Machine-learning estimates, not calculations

alpha-Al2O3 (R-3c), Y on the Al sublattice and one Fe atom in place of a host Al atom side by side; ML-predicted HSE06; pair binding energy (Fe_Al(-1) + Y_Al(0) → Fe_Al–Y_Al(-1)): 0.23 eV
anatase TiO2, first-neighbour pair formed by a single Ba atom replacing Ti and Nb at a site normally held by Ti; ML-predicted HSE06; binding energy for Ba_Ti(0) + Nb_Ti(+1) → Ba_Ti–Nb_Ti(+1): 0.07 eV
β-Si3N4, P on the Si site beside Be on the Si site; ML-predicted HSE06; pair binding energy at total charge -3: -0.5 eV
rutile SnO2, interstitial Cr atom and the Si-on-Sn substitution on neighbouring sites; surrogate HSE06; binding energy for Si_Sn(0) + Cr_i(+3) → Si_Sn–Cr_i(+3): 0.95 eV
In0.5Ga0.5As, with In and Ga in alternate (001) planes (the real alloy is mostly random), Zr-on-Ga substitution as a nearest neighbour of a single Al atom replacing Ga; estimated HSE06; neutral binding energy: -0.02 eV
InGaZnO4 (P2/m), Al_Zn-Y_Ga complex, an ordered alloy; ML-HSE06; equilibrium binding energy at mid-gap: 0.07 eV
hexagonal BN, complex of a Be_B substitution and substitutional Zn on the B sublattice; surrogate HSE06; binding energy of the pair in charge state 0: 1.1 eV
β-Ga2O3, Mo substituting for Ga paired with Fe substituting for Ga at nearest-neighbour distance; estimated HSE06; fixed-charge binding energy for Fe_Ga(0) + Mo_Ga(+3) → Fe_Ga–Mo_Ga(+3): -0.03 eV